compound, symmetry, case, theory, remark, result
Hf0.53Ba0.47O0.8N0.49 glass, -, -, ML-r2SCAN with HSE06's shift, a learned potential made the glass; this method failed a lab check, estimated optical band gap (Tauc) 3.20 eV
amorphous Ge53Ti26Te16Al5 oxide, -, -, ML-r2SCAN with HSE06's shift, a learned potential made the glass; this method failed a lab check, estimated optical band gap (Tauc) 4.29 eV
K2Li14Zr3O14, Immm, "nitrogen atom occupying an oxygen lattice site, at the allowed chemical potentials that minimize its formation energy", ML-r2SCAN with HSE06 band edges, further charges may be stable, formation energy (E_F = E_g/2) 1.38 eV
a-SiO2/a-HfO2 heterostructure with a ternary oxide interlayer of 75 cation% Y and 25 cation% P, -, -, ML-DFT-r2SCAN, a learned potential made the glass; this method failed a lab check; the HfO2 is largely crystalline, ΔV_th -0.345 V
CsMo3Sb3, P6_3/m, (11-20)-oriented surface, ML-r2SCAN+rVV10, -, specific surface energy 0.42 J/m2
CeHf3Al3Zn2Ni3, P6/mmm, -, "ML-r2SCAN+rVV10, quasi-harmonic to first order", -, mean linear thermal expansion coefficient at 300 K from r2SCAN 9.6 ppm/K
tetragonal chalcocite (dicopper sulfide), -, chlorine atom occupying a sulfur lattice site, ML-DFT-HSE06, further charges may be stable, donor level (1+/0) above E_v 1.68 eV
CdSe/CdSe0.75Te0.25 on ZnTe(110), -, -, ML-HSE06+SOC, this method failed a lab check, conduction-band offset (second layer minus the first layer) 0.14 eV
VNi2 on Si(111), -, -, ML-r2SCAN with HSE06 band edges, this method failed a lab check, electron Schottky barrier 0.56 eV
SnFe7Co24, Pm-3m, -, ML-DFT-r2SCAN, -, shear modulus μ 76 GPa
Zn2Sn2As3P, C2, -, ML-r2SCAN+rVV10, -, CBM effective mass 0.061 m₀
Th5SbS4, Immm, (105)-oriented surface, ML-DFT-r2SCAN, -, E_vac − E_F 2.65 eV
Au(100)/1L-BiOCl contact, -, -, ML-r2SCAN+rVV10, -, unrelaxed work of separation W_sep 0.40 J/m2
LaYZn2Ga2, P3m1, -, ML-DFT-r2SCAN, -, plasma energy ħω_p 2.16 eV
CaCu2ZnSi, Imm2, (010)-oriented surface, ML-DFT-r2SCAN, -, E_vac − E_F 3.81 eV
Sn(100)/1L-α-In2Se3 (octahedral In down) contact, -, -, ML-r2SCAN+rVV10 with HSE06 band edges, this method failed a lab check, electron Schottky barrier -0.46 eV
SrMg2, Fd-3m, (100)-oriented surface, ML-DFT-r2SCAN, -, E_vac − E_F 2.91 eV
AlAsO3 (aluminium arsenite), P2_1/c, -, ML-optB86b-vdW, -, E_form -2.21 eV atom⁻¹
La2Ag3Tc4Al, P-4m2, -, ML-DFT-r2SCAN, -, B_0 113 GPa
a-SiO2/a-HfO2 heterostructure with a ternary oxide interlayer of 75 cation% Sr and 25 cation% Ga, -, -, ML-DFT-r2SCAN, a learned potential made the glass; this method failed a lab check; the HfO2 is largely crystalline, ΔV_th -0.889 V
CaZrCd2S7, Pnnm, -, ML-DFT-r2SCAN, without LO-TO splitting, maximum zone-center phonon frequency (no LO-TO splitting) 502 cm⁻¹
Na6Hf4Po3Te11, R-3m, -, ML-DFT-r2SCAN, -, B_0 29.0 GPa
Rb2Mg3SnP4, Ibam, (001)-oriented surface, ML-r2SCAN+rVV10, -, ionisation energy 2.43 eV
AlCd2GaAs2S2, P-1, -, ML-HSEsol, -, static k value 10.2